Surrogate-model predictions

ML-estimated r2SCAN+rVV10 run on P42/mnm TaO2(110) on I4/m Nb5Se4(100) finished: interfacial work of separation = 0.5 J/m^2
ML-estimated r2SCAN+rVV10 run on Ti3InN(100) [Pm-3m]/Nb4N5(001) [I4/m] interface finished: interfacial work of separation = 5.6 J/m^2
ML-estimated r2SCAN+rVV10 run on VRh3(100) [Pm-3m]/YSi(001) [Cmcm] interface finished: interfacial work of separation = 3.7 J/m^2
ML-estimated r2SCAN+rVV10 run on LaNi2(100) [Fd-3m]/MgV2O6(10-1) [C2/m] interface (remark: this method failed a lab check: work of separation) finished: interfacial work of separation = 2.8 J/m^2